Surrogate-model predictions (not simulated directly):

We ran ML-r2SCAN meta-GGA on the (110) surface plane of Ca₂Si₃O₈ (C2/m) (from the bulk band edges) and found that its E_vac − E_VBM is 6.58 eV. When the (112̄0) surface plane of MgInIrF₆ (P312) (from the bulk band edges) is calculated with ML-HSE06 hybrid DFT, the E_vac − E_VBM is 6.48 eV. We ran ML-HSE06 hybrid DFT on the (011) surface of FrAgSi2O5 (Pnma) (from the bulk band edges) and found that its E_vac − E_VBM is 5.93 eV. When the (110) surface plane of Ca₃O₄ (Pbam) (from the bulk band edges) is calculated with ML-HSE06 hybrid DFT, the E_vac − E_VBM is 4.76 eV. When the (101) surface of K3Y2Cu5Mo3H3O19 (Pnma) (from the bulk band edges) is calculated with ML-r2SCAN meta-GGA, the E_vac − E_VBM is 5.07 eV. We ran ML-HSE06 hybrid DFT on the (01-1) surface of Rb2PbO2 (P-1) (from the bulk band edges) and found that its E_vac − E_VBM is 3.61 eV. When the (0001) surface plane of Al₆TeO₁₂ (R3̄) (from the bulk band edges) is calculated with ML-r2SCAN meta-GGA, the E_vac − E_VBM is 7.71 eV. When the (101̄1) surface plane of Li₂CaOS (P6₃/mmc) (from the bulk band edges) is calculated with ML-HSE06 hybrid DFT, the E_vac − E_VBM is 4.56 eV.